* (110)-oriented monoclinic Mg₂CrTiN₄ surface [P2/m]: ML-DFT-r2SCAN specific surface energy 1.38 J/m2
* tetragonal Mg₂SnSiP₄ [I4̄], Al dopant on a Mg site: ML-DFT-HSE06 (remark: further charges may be stable) charge-state transition level (+1/0) referenced to the VBM 2.27 eV
* AlAs₀.₃₁₂₅P₀.₆₈₇₅–Al₀.₂₅Ga₀.₇₅As₀.₉₃₇₅P₀.₀₆₂₅ heterointerface, pseudomorphic on GaAs(001): ML-HSE06+SOC (remark: this method failed a lab check) valence band offset of the first layer with respect to the second layer -0.63 eV
* crystalline RhRuC₂/HfSiO₄ gate stack: ML-DFT-r2SCAN (remark: a learned potential made the glass) unrelaxed interfacial separation energy per unit area 0.91 J/m2
* triclinic Fe₄AlSn₃N₈ [P1], neutral N-site vacancy, N-rich conditions: ML-DFT-r2SCAN defect formation enthalpy ΔHf 0.82 eV
* (001)-oriented orthorhombic MoN₂F₅ surface [Immm], from the bulk band edges: ML-r²SCAN+U+rVV10 ionization potential 7.49 eV
* monoclinic Te₄As₇PW₁₂ [C2/m]: ML-DFT-r2SCAN K0 75 GPa
* Na₀.₄₁Y₀.₄Ta₀.₁₉O₀.₆₉₄N₀.₃₉₁ glass: ML-r²SCAN+rVV10 (remark: a learned potential made the glass) modulus of elasticity in tension 76 GPa
* monoclinic BaMnP₂O₇ [P2₁/c]: ML-r²SCANh (remark: without LO-TO splitting) highest phonon wavenumber at q = 0 (without LO–TO splitting) 1210 cm^-1
* β-Al₀.₅In₀.₅GaO₃–β-Al₀.₅Ga₁.₅O₃ heterointerface, pseudomorphic on β-Ga₂O₃(001): an ML model of a dielectric-dependent hybrid+SOC (remark: this method failed a lab check) valence band offset of the first layer with respect to the second layer 0.20 eV
* tetragonal HfZr₃Ag₂ [P4mm]: ML-DFT-r2SCAN plasma frequency 3.37 eV
* hexagonal MnS (manganese sulfide) [P6₃mc], (213̄0) surface, from the bulk band edges: ML-DFT-HSE06 ionization potential 6.89 eV